Estimated by a model fitted to DFT

Within estimated r²SCAN+rVV10, the P6_3/mmc MoS2 (0001)/P6_3/mmc K3P (0001) interface is found to have a work of separation of 0.51 J/m².